## MnTlCs$_2$OF$_5$ (I4mm, #107)
ML-r2SCAN+U results
electron band mass: 0.78 mₑ

## Ag4CdGe2S7 (Cc), Ni on Ag's site
ML-r2SCAN+rVV10 with HSE06 band edges results
remark: further charges may be stable
E(+1/0) - E$_{VBM}$: 0.90 eV